Machine-learning estimates for real and hypothetical materials:

| formula | method | remark | valence band offset ΔE<sub>v</sub> (positive if lower in Zn<sub>0.875</sub>Mg<sub>0.125</sub>S<sub>0.375</sub>Te<sub>0.625</sub>) [eV] |
|---|---|---|---|
| Zn0.5Cd0.5Se/Zn0.875Mg0.125S0.375Te0.625 on InP(001) | ML-HSE06+SOC | this method failed a lab check | -0.54 |